Estimates for ideal, clean interfaces

orthorhombic PtGe₂(110) deposited on cubic InP(111)B by surrogate r²SCAN+rVV10 (remark: this method failed a lab check: work of separation) -> work of separation 1.4 J/m²
Cmce KO(010) on I4/m CsAgO(100) by surrogate r²SCAN+rVV10 -> work of separation 0.5 J/m²
I-4 Cu2ZnSnS4(001) on Cmcm La3TaO7(100) by surrogate r²SCAN+rVV10 -> work of separation 1.8 J/m²
pyrite-type PdSb₂(100) deposited on body-centered cubic Mo(110) by surrogate r²SCAN+rVV10 -> work of separation 2.6 J/m²
hexagonal Ti₂InN(0001) deposited on body-centered cubic K(110) by surrogate r²SCAN+rVV10 -> work of separation 1 J/m²
Fm-3m ThN(100) on P-3m1 La2O3(01-11) by surrogate r²SCAN+rVV10 (remark: this method failed a lab check: work of separation) -> work of separation 1.6 J/m²
tetragonal ZnF₂(101) deposited on B1 LiF(100) by surrogate r²SCAN+rVV10 -> work of separation 0.5 J/m²
CaF2-type NiSi₂(111) deposited on trigonal GaAsO₄(0001) by surrogate r²SCAN+rVV10 (remark: this method failed a lab check: work of separation) -> work of separation 1.5 J/m²
Fm-3m NaCl(100) on R-3m CdCl2(0001) by surrogate r²SCAN+rVV10 -> work of separation 0.2 J/m²
rhombohedral KLuS₂(10-14) deposited on NaCl-type LiI(110) by surrogate r²SCAN+rVV10 -> work of separation 0.4 J/m²
hexagonal Pt₂Ge(10-10) deposited on FeSi-type PdGa(110) by surrogate r²SCAN+rVV10 -> work of separation 3.1 J/m²
hexagonal Sr(0001) deposited on scheelite-type SrZnF₄(112) by surrogate r²SCAN+rVV10 (remark: this method failed a lab check: work of separation) -> work of separation 1.5 J/m²